formula; symmetry; method; result
Li₂PtAl₂; R3̄m; ML-DFT (r2SCAN); plasma frequency 6.10 eV
La₂SnBi₅; Cmmm; ML-r2SCAN+rVV10; plasma frequency 5.61 eV
Sr₃MgZr₃Au; Pma2; ML-DFT (r2SCAN); plasma frequency 2.10 eV
Ti₂Cr₂C₃; C2/m; ML-DFT (r2SCAN); plasma frequency 2.58 eV
HoC₂B₂; C2/c; ML-DFT (r2SCAN); plasma frequency 4.67 eV
Y₃S₂; R3̄m; ML-r2SCAN+rVV10; plasma frequency 2.52 eV
LaYAg₂In₂; P3̄m1; ML-DFT (r2SCAN); plasma frequency 3.60 eV
Zr2Ru3In9; C2/c; ML-DFT (r2SCAN); plasma frequency 2.14 eV
LiRh5In4; C2/m; ML-DFT (r2SCAN); plasma frequency 4.43 eV
LiMgPdSb; F4̄3m; ML-DFT (r2SCAN); plasma frequency 2.29 eV
Ba₂Pd₄GaSb₃; P4̄m2; ML-DFT (r2SCAN); plasma frequency 4.06 eV
GdPdIn; P6̄2m; ML-DFT (r2SCAN); plasma frequency 3.34 eV
Ca₆Ta₆S₁₀N₃O₅; Pnma; ML-DFT (r2SCAN); plasma frequency 1.07 eV
Mg₇Sb; Fm3̄m; ML-DFT (r2SCAN); plasma frequency 5.81 eV
Ni₂Pt₄Si; P4/mmm; ML-DFT (r2SCAN); plasma frequency 5.15 eV
YPd₄Ni₂Al; R3̄m; ML-DFT (r2SCAN); plasma frequency 3.53 eV
KPtCuP₂; I4̄m2; ML-DFT (r2SCAN); plasma frequency 4.53 eV
Sr₂Zn₂Co₂Si₃; P2₁/m; ML-DFT (r2SCAN); plasma frequency 2.58 eV
Sc₆ZnFe₆Co₁₄Ni₅; Immm; ML-DFT (r2SCAN); plasma frequency 3.01 eV
LiPt2Al4; P4/mmm; ML-DFT (r2SCAN); plasma frequency 7.19 eV
TaPd9Sb2; P4/mmm; ML-DFT (r2SCAN); plasma frequency 3.08 eV
VMnRh₂; P4/mmm; ML-DFT (r2SCAN); plasma energy in r2SCAN 4.80 eV
Ta₆WTe₅; Cmmm; ML-DFT (r2SCAN); plasma frequency 2.36 eV
TiMo₅Ge₂; P4̄m2; ML-DFT (r2SCAN); plasma frequency 4.39 eV